Properties predicted by machine learning for real and hypothetical materials (not first-principles results):

We ran ML-DFT (r2SCAN) on the Fe2 Si2 U1(112) surface (I4/mmm) and found that its surface energy is 1.75 J/m^2. We ran ML-r2SCAN+rVV10 on Cs2 Mg1 Pb1 S4 (I-42m) and found that its estimated band gap E_g is 1.96 eV. When the Au4 In1 Mg1 Zn2(0001) surface (R-3m) is calculated with ML-DFT-PBEsol, the surface energy is 0.82 J/m^2. We ran ML-r2SCAN+U on C4 Ge3 O12 Sr1 (R3) (remark: without LO-TO splitting) and found that its ω_max(Γ) is 1598 cm⁻¹. We ran ML-r2SCAN+rVV10 with HSE06 band edges on Fd-3m TiW(110) [bcc (110)] on I4/mmm La2O2Te(103) (remark: this method failed a lab check) and found that its n-type SBH is 0.77 eV. We ran ML-DFT (r2SCAN) on B1 Na1 O4 Si1 (Cc) and found that its ΔH_f is -2.70 eV per atom. We ran ML-r2SCAN+rVV10 on the (10-11) surface of Ni3AgAs3 (R-3m) and found that its surface energy is 0.97 J/m^2. When a single Ge ↔ Ti site swap in titanium digermanide (P6_222) (charge: 0) is calculated with ML-DFT (r2SCAN), the ΔE for site exchange of a nearby atom pair is 3.22 eV.